Estimated by a model fitted to DFT

compound; method; remark; work of separation [J/m²]
TiAl (101)/CaMoO4 (001) (scheelite type) stack; surrogate r2SCAN+rVV10; this method failed a lab check: a work of adhesion's change between two substrates; 2
Si2CN4 (100) grown on ZnWO4 (010); surrogate r2SCAN+rVV10; -; 1.5
Cr3C (010) grown on hexagonal BN (0001); surrogate r2SCAN+rVV10; this method failed a lab check: work of separation; 1.8
Pt (001)/In2O3 (01−12) (corundum structure) stack; surrogate r2SCAN+rVV10; this method failed a lab check: a work of adhesion's change between two substrates; 2.2
HfB12 (110) grown on NbRuSb (110); surrogate r2SCAN+rVV10; this method failed a lab check: work of separation; 3.6
ZrPtGe (101) grown on Ag (111); surrogate r2SCAN+rVV10; -; 2.3
Sc3InN (110) grown on Ta5Si3 (110); surrogate r2SCAN+rVV10; -; 2.6
VN (100) grown on ZrH2 (101); surrogate r2SCAN+rVV10; -; 2.1
MoSi2 (001) grown on PdSe (001); surrogate r2SCAN+rVV10; this method failed a lab check: work of separation; 2.3
Cu2CdSnTe4 (001) grown on BaAgP (10-10); surrogate r2SCAN+rVV10; -; 0.8
PaAs (100) grown on Fe3Si (100); surrogate r2SCAN+rVV10; -; 3.9
F-43m BP(111)B on R-3 Y6WO12(11-20); surrogate r2SCAN+rVV10; -; 1.4
NbIr3 (100) grown on RuSi (110); surrogate r2SCAN+rVV10; this method failed a lab check: work of separation; 4.8
R-3m Y2C(10-14) on I4/mcm CuAl2(211); surrogate r2SCAN+rVV10; -; 2.5
P42/mnm TiO2(100) on Fm-3m K2O(111); surrogate r2SCAN+rVV10; -; 0.5
Fm-3m Au(100) on Fm-3m SnTe(100); surrogate r2SCAN+rVV10; this method failed a lab check: work of separation; 1.3
Ti3B4 (001) grown on TlBr (110); surrogate r2SCAN+rVV10; this method failed a lab check: work of separation; 1.1
P6/mmm ScB2(0001) on Pnma Cr3C2(101); surrogate r2SCAN+rVV10; -; 5.3
TaP (001) grown on cubic GaN (100); surrogate r2SCAN+rVV10; this method failed a lab check: work of separation; 6.2
InSe (0001) (P63/mmc) grown on wurtzite CuI (10-10); surrogate r2SCAN+rVV10; -; 0.3
Li (110) grown on Mg2Sn (110); surrogate r2SCAN+rVV10; this method failed a lab check: work of separation; 1.3
P4/mmm CoPt(001) on Fd-3m Ca2Ta2O7(100); surrogate r2SCAN+rVV10; this method failed a lab check: work of separation; 1.2
P42/mnm RuIn3(101) on Fd-3m C(110); surrogate r2SCAN+rVV10; -; 2.8
YSi (001) grown on Sr3Sn2O7 (100); surrogate r2SCAN+rVV10; this method failed a lab check: work of separation; 1.3